Within ML-r2SCAN with HSE06 band edges, a MoAl5/SiGe (110) Schottky contact (remark: this method failed a lab check) is found to have an electron barrier of 0.67 eV.
Within ML-r2SCAN+rVV10, Sc (0001)/TaSi2 (0001) (remark: this method failed a lab check) is found to have a work of separation of 3.91 J/m².
a (0 1 2)-oriented K2AsP2 surface [#69] (from the bulk band edges) was studied in ML-r2SCAN+rVV10, where its ionization potential equals 3.08 eV.
SrLa3NiCoO8 [#6] was studied in ML-HSE06, where its electronic permittivity equals 4.94.
Within ML-r2SCAN, a (1 -1 3)-oriented C13H16Ru surface [#2] (from the bulk band edges) is found to have an ionization potential of 4.60 eV.
non-crystalline (Al2O3)0.5(SiO2)0.387(Nb2O5)0.113 was studied in an ML model of a learned potential, where its density equals 3.07 g/cm³.
ErMg2 [#63] was studied in ML-r2SCAN (remark: 4f levels left out), where its estimated band gap equals 0.00 eV.
amorphous Al70Y30 oxide was studied in ML-r2SCAN with HSE06's shift (remark: a learned potential made the glass; this method failed a lab check), where its estimated Tauc gap equals 5.77 eV.
Within ML-r2SCAN, a (2 2 1)-oriented Li3InN2 surface [#64] is found to have an ionization potential of 3.55 eV.
Within ML-r2SCAN, amorphous Si72Y21Ti7 oxynitride with 12% N (remark: a learned potential made the glass) is found to have a formation energy of -2.85 eV/atom.
Within ML-r2SCAN+rVV10, a (2 0 1)-oriented CuBO surface [#62] is found to have a work function of 4.94 eV.
Within ML-r2SCAN+rVV10, Cd (0001)/BaO-terminated BaTiO3 (001) (remark: this method failed a lab check) is found to have a work of separation of 0.51 J/m².
RbNaP2Se4 [Pmm2] was studied in ML-DD-r2SCANH with spin-orbit coupling, where its estimated band gap equals 2.62 eV.
Within ML-LDA, Cr3Pt4 [I4/mmm] is found to have a shear modulus of 136 GPa.
KTaO3/SrSn0.5Ti0.5O3 on KTaO3(001) was studied in an ML model of a dielectric-dependent hybrid + spin-orbit coupling (remark: this method failed a lab check), where its hole barrier from the first layer into the second equals 0.10 eV.
Within ML-r2SCAN with HSE06 band edges, Ni on Li's site in LiSi2N3 [Cmc21] (remark: further charges may be stable) is found to have a transition level above valence band (0/-1) of 4.70 eV.